These calculated values have been blurred a little, so none is exact

At the approximate HSE level, silicon substituting for indium paired with silicon substituting for gallium in CuAu-I ordered As2GaIn (an ordered alloy) (remark: Si_Ga–Si_In(+2) can rearrange into a lower defect) shows a pair binding energy (> 0 is attractive) for Fermi level in the middle of the gap of -0.55 eV.
According to approximate HSE, hydrogen at an interstitial site paired with a vacant tellurium site in CdTe has a pair binding energy (> 0 is attractive) for neutral pair from neutral constituents of 1.79 eV.